# Neural-network predictions for materials that may not exist

ML-r²SCAN run on Li₆Al₂₄Zn₄Co₅Au₁₆ (No. 111) finished: longitudinal wave velocity = 4.57 km/s
ML-r²SCAN run on BaWO₃F₂ (No. 57) finished: highest polar LO phonon frequency = 1007 cm^-1
ML-r²SCAN run on IrSiAs₃ (No. 7) finished: crystal density = 7.99 g/cm^3
ML-r²SCAN run on Hf9Pt7 (R-3m) finished: atomization energy per atom = 7.02 eV atom⁻¹
ML-r²SCAN run on Zn₂TiSnO₆ (No. 146) finished: electronic polarizability = 14.4 Å³ per formula unit
ML-r²SCAN run on BaFeS₃ (No. 62) finished: m*_DOS,h = 4.3 mₑ
ML-r2SCAN+U+rVV10 run on RbMn2RhCl8 (R-3) finished: ab-plane hole mass = 6.2 mₑ
ML-r2SCAN+rVV10 shifted to the HSE06 gap run on CsK₂TaTe₄ (No. 121) finished: direct-transition absorption onset at α = 1 × 10⁴ cm⁻¹ = 1.96 eV
ML-r2SCAN+rVV10 run on MnPSe3 (C2/m), at 300 K finished: frequency below which phonons contribute 90% of κ_L = 78 cm^-1
ML-r²SCAN run on RbLiIn₂H₈ (No. 148) finished: m*_DOS,h = 4.7 mₑ
ML-r2SCAN+rVV10 run on In₅PTe₅ (No. 29) finished: energy of the lowest plasmon mode = 13.1 eV
ML-r²SCAN run on CaAg₅P₂ (No. 71) finished: second-order elastic constant C12 = 59 GPa